Rough figures, taken from calculations and perturbed at random.

Approximate r²SCAN predicts the metastable trap level Et − Ev (3+/2+) for the point defect N(O) in monoclinic zirconium dioxide to be 0.5 eV.
Approximate HSE06 predicts the metastable trap level Et − Ev (1-/2-) for the H(i)–H(i) center in hexagonal boron nitride to be about 3.75 eV.
With the approximate HSE06 functional, the metastable trap level Et − Ev (3+/2+) for the v(Ga)–S(O) center in beta-gallium(III) oxide (C2/m, no. 12) (remark: S_O–v_Ga(+3) can rearrange into a lower defect; S_O–v_Ga can rearrange into a lower defect) works out to 3.69 eV.
According to approximate r²SCAN, the metastable trap level Et − Ev (1-/2-) for C on N's site next to a vacancy of Al in wurtzite AlN (P63mc) (remark: C_N–v_Al can rearrange into a lower defect) equals about 2.78 eV.
In the case of the Y(Hf)–Ga(Hf) center in ordered Hf0.5Zr0.5O2 (Pc, no. 7, ordered alloy) (remark: some electrons of Ga_Hf–Y_Hf(-4) may be the host's own; the host may rearrange around Ga_Hf–Y_Hf(-4)), the metastable trap level Et − Ev (3-/4-) from approximate r²SCAN is about 4.62 eV.
For reference, the approximate r²SCAN metastable trap level Et − Ev (1-/2-) for the point defect Mg(Ti) in anatase (titanium dioxide) is 0.11 eV.
Estimated metastable trap level Et − Ev (2+/1+) for the H(i)–C(O) center in bixbyite indium(III) oxide (approximate r²SCAN): 1.7 eV.
The metastable trap level Et − Ev (0/1-) obtained with approximate r²SCAN for the Ta(Zr)–Mg(Zr) center in monoclinic zirconium dioxide (P2_1/c, no. 14) is about 0.12 eV.
The approximate HSE06 result for the metastable trap level Et − Ev (2+/1+) of La on Hf's site next to N on O's site in HfSiO4 (I41/amd) (remark: La_Hf–N_O(+1) has rearranged away from the named sites; the host may rearrange around La_Hf–N_O(+1)) is 0.87 eV.
The approximate HSE06 result for the metastable trap level Et − Ev (1-/2-) of the v(Si)–F(O) center in zircon-type hafnium silicate (remark: F_O–v_Si can rearrange into a lower defect) is 2.9 eV.
The approximate r²SCAN prediction for the metastable trap level Et − Ev (5+/4+) of the Hf(Zr)–C(O) center in monoclinic zirconium dioxide is 0.9 eV.
System: the Ti(Hf)–C(O) center in baddeleyite-type hafnia; functional: approximate r²SCAN; metastable trap level Et − Ev (5+/4+): 0.90 eV.
According to approximate HSE06, the metastable trap level Et − Ev (2-/3-) for the v(Zr)–F(O) center in ordered Hf0.5Zr0.5O2 (Pc, no. 7, ordered alloy) (remark: F_O–v_Zr can rearrange into a lower defect) equals about 1.49 eV.
When C on O's site in monoclinic HfO2 (P21/c) is treated with approximate PBE0, the metastable trap level Et − Ev (1+/0) is 3.09 eV.
In approximate HSE06, the metastable trap level Et − Ev (3+/2+) associated with the Ta(Zr)–C(O) center in monoclinic zirconium dioxide (P2_1/c, no. 14) is 2.52 eV.
The approximate r²SCAN data give the metastable trap level Et − Ev (1-/2-) for the H(i)–H(i) center in β-silicon nitride (P6_3/m, no. 176) as 3.7 eV.
If approximate HSE06 is used for the point defect B(Be) in wurtzite beryllium oxide, the resulting metastable trap level Et − Ev (2-/3-) is about 8.50 eV.
